Within ML-r²SCAN, Ge16H14F2O3S (space group P1) is found to have an E_g (r2SCAN, no SOC) of 1.94 eV.

orthorhombic BaCaZnSb2 (space group Cmc21) was studied in ML-r²SCAN, where its E_g (r2SCAN, no SOC) equals 0.34 eV.